ML-r2SCAN gives H2 Mg1 Sc2 (space group I4/mmm, tetragonal) a reflectance at the local minimum of the reflection spectrum of 39 %. ML-r2SCAN predicts that Co1 Si2 Tb1 (space group Amm2, orthorhombic) has a reflectance at the local minimum of the reflection spectrum of 39 %. ML-r2SCAN predicts that La2 Ni3 Si5 (space group Ibam, orthorhombic) has a reflectance at the local minimum of the reflection spectrum of 45 %. ML-r2SCAN predicts that La2 Ni1 Si3 (space group P6/mmm, hexagonal) has a reflectance at the local minimum of the reflection spectrum of 42 %.